ML estimates for materials that may not exist (not simulated directly):

ML-r2SCAN+rVV10 predicts that monolayer MoSe2 on Ir(111) has a work of adhesion W_adh for rigid separation of 1.24 J m-2. ML-r2SCANh gives SbSnO4 (space group P-1) a high-frequency dielectric constant of 4.71. ML-r2SCAN gives a neutral Si vacancy in Sr3Al2Si3O12 (space group P3) (Si-rich) a formation energy E_f of 13.16 eV. ML-DD-RSH-CAM predicts that a Sn-on-Al substitution (Sn(Al)) in Al2Mg3Si3O12 (space group Ia-3d) (remark: further charges may be stable) has a (+/0) charge transition level above the VBM of 7.29 eV. ML-r2SCAN gives a neutral missing F atom (v(F)) in Zr2ZnF10 (space group C2/c) (at the F-rich extreme) a formation energy E_f of 5.76 eV. ML-r2SCAN predicts that UPb2K2Se6 (space group C2/m) (temp. 300 K) has a monoisotopic lattice thermal conductivity of 0.85 W/m·K. ML-r2SCAN+rVV10 predicts that amorphous Mg17Ga8Te45Se30 (remark: a learned potential made the glass) has an elastic modulus of 25.7 GPa. ML-r2SCAN+rVV10 predicts that Cd(0001) on MoO2(100) (tugarinovite structure) (remark: this method failed a lab check) has a work of separation W_sep of 0.81 J m-2. ML-DD-RSH-CAM predicts that a native F interstitial (F(i)) in GaF2 (space group C2/c) (remark: further charges may be stable) has a (+/0) charge transition level above the VBM of 1.93 eV. ML-r2SCAN+rVV10 with HSE06 band edges gives antisite Zn on the Sb sublattice (Zn(Sb)) in ordered Sr7Mg1.5Zn3.5BiSb7 (space group C222) (remark: further charges may be stable) an acceptor ionization energy (0/-) of 0.49 eV. ML-HSE06 predicts that PaGaCl5 (space group C2/c) has an estimated energy gap of 3.34 eV. ML-r2SCAN with HSE06 band edges predicts that a native H interstitial (H(i)) in CaSn2O6H6 (space group R-3) (remark: further charges may be stable) has an acceptor ionization energy (0/-) of 2.48 eV. ML-r2SCAN+rVV10 predicts that a RuAl(110) coating on FeB-structured TiB(210) (remark: this method failed a lab check) has a work of separation W_sep of 4.44 J m-2. ML-r2SCAN+rVV10 with HSE06 band edges gives a Cr(110) coating on SiC(110) (zinc blende type) an n-type Schottky barrier of 0.51 eV. ML-r2SCAN with hybrid band edges predicts that amorphous Sr0.7Ga0.3O1.15 on Si (remark: a learned potential made the glass; this method failed a lab check) has a conduction-edge offset (Sr0.7Ga0.3O1.15 relative to Si) of 0.89 eV. ML-r2SCAN+rVV10 predicts that hexagonal La(0001) on top of V2C(010) (remark: this method failed a lab check) has a work of separation W_sep of 3.14 J m-2. ML-r2SCAN+rVV10 predicts that OsOBr2 (2L) (remark: this method failed a lab check) has an ideal work of separation of 0.284 J m-2. ML-r2SCAN+rVV10 gives CaYP7O20 (space group Pbcn) a G-modulus of 29.3 GPa. ML-r2SCAN gives a Ga3V gate electrode on ZrO2 (remark: a learned potential made the glass) a work of adhesion Wad for rigid separation of 0.92 J m-2. an ML model of a dielectric-dependent hybrid with spin–orbit coupling predicts that the NaNb0.75Sb0.25O3/AgSbO3 interface (substrate: LaAlO3(001)) (remark: this method failed a lab check) has a CBM of AgSbO3 relative to NaNb0.75Sb0.25O3 of -1.73 eV. ML-r2SCAN+rVV10 predicts that CaIn4Te7 (space group Pmn21) has an electron band mass of 0.45 m_0. ML-r2SCAN+U predicts that AsFeF6 (space group P-1) has an enthalpy of formation of -2.32 eV per atom. ML-r2SCAN predicts that Sn3Te2 (space group P-3m1) has a G-modulus of 15.3 GPa. ML-r2SCAN gives Cd2MgK6H8Cl4 (space group P2/c) a G-modulus of 11.6 GPa.